Al5Cu3Y2 (space group P4mm) by ML-r2SCAN meta-GGA → interband ε2 at 2 eV 15.9
GaCu7Ag3 (space group P42/n) by ML-r2SCAN meta-GGA → interband ε2 at 2 eV 6.36
Ta2Zr11CaSb6 (space group Fd-3m) by ML-r2SCAN meta-GGA → interband ε2 at 2 eV 17.8
Ru16CuNb8Mg7 (space group Ama2) by ML-r2SCAN meta-GGA → interband ε2 at 2 eV 30.0